Neural-network predictions for real and hypothetical materials.

Calculations on a-Ge₀.₂₄As₀.₀₃Se₀.₆₇S₀.₀₆ with an ML model of a learned potential yield a mass density of 3.8 g/cm^3.
Calculations on a-Mg₀.₆Si₀.₃₁Ti₀.₀₉O₁.₄ with an ML model of a learned potential yield a mass density of 2.9 g/cm^3.
Calculations on a-SiYMgOxNy (Si:Y:Mg = 56:31:13, O:N = 86:14) with an ML model of a learned potential yield a mass density of 3.5 g/cm^3.
With an ML model of a learned potential, we obtain for a-As₀.₄₇Te₀.₃₂Se₀.₂₁ a mass density of 4.9 g/cm^3.
Calculations on amorphous Al66S20Mg14 oxide with an ML model of a learned potential yield a mass density of 2.8 g/cm^3.
With an ML model of a learned potential, we obtain for amorphous Sb15Ge15Se49S21 a mass density of 4.1 g/cm^3.
With an ML model of a learned potential, we obtain for amorphous As64Sc19Sr17 oxide a mass density of 3.9 g/cm^3.
With an ML model of a learned potential, we obtain for a-Y₀.₅Si₀.₃₇Sr₀.₁₃O₁.₆₂ a mass density of 4.2 g/cm^3.